Machine-learning estimates, not calculations

formula & system & method & binding energy (energy cost of separating the pair) for neutral defects [eV] \\
\hline
c-Si & substitutional Te atom complexed with vanadium at an interstitial site & ML-DFT-HSE06 & 0.98 \\